Crystal, Space group, Functional, Remark, Result
NaTlZrF6, P-31c, ML-DFT (r2SCAN), -, me* 1.38 mₑ
AuLaMgO₂Se, Cmcm, ML-hybrid DFT (HSE06), -, estimated band gap Eg 1.87 eV
GaS₄Sc₅, I4/m, ML-DFT (r2SCAN), -, electrical resistivity at 300 K 25.6 μΩ·cm
Ca₂InO₆Ta, P2₁/c, ML-r²SCANh, -, heat of formation -2.98 eV atom⁻¹
Al₂Fe₃Ge₄, Cmcm, ML-DFT (r2SCAN), -, unscreened plasma frequency 2.60 eV
La2Zn5Al, Cmcm, ML-DFT (r2SCAN), -, heat of formation -0.40 eV atom⁻¹
glassy Si₀.₉₁Ta₀.₀₉O₁.₃₁₅N₀.₄₈₆, -, ML-hybrid DFT (HSE06), a learned potential made the glass, estimated E_gap (incl. tail states) 3.61 eV
Zr₅Si₃ in contact with β-Ga₂O₃(2̄01), -, ML-DFT (r2SCAN), -, interfacial energy -2.82 J/m^2